Compound; Symmetry; Case; Theory; Remark; Result
BaNiO2; P3121; Al on Ni's site; ML-HSE06 hybrid DFT; further charges may be stable; transition level above valence band (+1/0) 2.26 eV
monolayer SnSe on Tl(0001); -; -; ML-r²SCAN+rVV10; -; unrelaxed work of separation 0.54 J/m²
monoclinic CuLa₃O₅; #11; F(O) center; ML-HSE06 hybrid DFT; further charges may be stable; transition level above valence band (+1/0) 3.29 eV
MgSeO3; Pnma; F on O's site; ML-r²SCAN with HSE06 band edges; further charges may be stable; transition level above valence band (+1/0) 2.44 eV
glassy Fe₆₈Si₁₆P₁₆ (at.%); -; -; ML-r2SCAN meta-GGA; a learned potential made the glass; formation energy -0.15 eV/atom
cubic SrCl₂(111) covered by orthorhombic ScGe₂(021); -; -; ML-r²SCAN+rVV10 with HSE06 band edges; this method failed a lab check; electron barrier 2.83 eV
hexagonal BeO(112̄0)/tetragonal AlInP₂(100) [zincblende (110)] heterojunction; -; -; ML-r²SCAN+rVV10 with HSE06 band edges; -; valence offset (film less substrate) -3.81 eV
Sc2Cr3O12; Pbcn; Mg on Sc's site, in the growth that favours it most; ML-r²SCAN with HSE06 band edges; further charges may be stable; formation energy with Fermi level in mid gap 1.00 eV
Zr₂₅Ge₃₃As₃₄Sb₈ glass (at.%); -; -; ML-r²SCAN+rVV10; a learned potential made the glass; density 5.94 g/cm³
cubic Ti₄As₃; #220; -; ML-r²SCAN, quasi-harmonic to first order; -; mean linear thermal expansion at 300 K by r2SCAN 11.0 10⁻⁶/K
orthorhombic Ga₃Rh₂Y; #63; -; ML-r2SCAN meta-GGA; -; plasma frequency 4.25 eV
NiAs on top of diamond(111); -; -; ML-r²SCAN with HSE06 band edges; this method failed a lab check; electron barrier 4.16 eV
Li2O2; P63/mmc; F on O's site; ML-r²SCAN with HSE06 band edges; further charges may be stable; transition level above valence band (+1/0) 0.73 eV
Ta2V4O9; R-3c; -; ML-r²SCAN+U and HSE06; -; electronic permittivity 6.28
monoclinic SrGa₄O₇(100)/cubic InSb(110) heterojunction; -; -; ML-r²SCAN+rVV10 with HSE06 band edges; -; valence offset (film less substrate) -2.78 eV
monoclinic Tc₂Fe₃Ga₅Ti₂Po₆; #13; -; ML-r2SCAN meta-GGA; without LO-TO splitting; highest zone-center phonon frequency 316 cm-1
triclinic GaZn₃AgS₅; #1; Ir(Zn) center; an ML model of the study of a defect (r²SCAN, against HSE06's band edges, with one trapped carrier's self-interaction removed); further charges may be stable; defect's formation energy in mid-gap, under the growth that favours it 2.12 eV
BaTi₀.₅Hf₀.₅O₃/PbHfO₃ heterojunction, pseudomorphic on SrHf₀.₇₅Ti₀.₂₅O₃(001); -; -; an ML model of a dielectric-dependent hybrid + spin-orbit coupling; this method failed a lab check; electron barrier from the first layer into the second 0.04 eV
tetragonal Ga₁₀PdSc₂; #139; (116) face; ML-r2SCAN meta-GGA; -; work function 4.31 eV
monoclinic LaMg₂SbO₆; #7; -; ML-r2SCAN meta-GGA; -; hole mass 4.3 m_e
monoclinic SiPO₅H; #15; (011) face; ML-r²SCAN+rVV10; -; surface energy 0.98 J/m2
monoclinic TiNa₂O₃; #15; (133̄) face; ML-r2SCAN meta-GGA; -; ionization energy 5.35 eV
CoSi₂(110) contact to monolayer WSSe (S side down); -; -; ML-r²SCAN+rVV10; -; unrelaxed work of separation 0.57 J/m²
tetragonal CrV₄Ta₃C₅; #123; neutral v(C) center, in the carbon-rich limit; ML-r2SCAN meta-GGA; -; formation energy 1.03 eV